Estimated by a model fitted to DFT

Compound	Functional	Work per unit area to separate the interface into two free surfaces [J/m^2]
iron platinum (001) on top of NbIr (100)	ML-r2SCAN+rVV10	4.9